Al₂S₃ (I4₁/amd), oxygen replacing sulfur (OS), defect formation energy minimized over growth conditions by ML-r²SCAN with HSE06 band edges (remark: further charges may be stable) => formation energy with Fermi level in mid gap 0.89 eV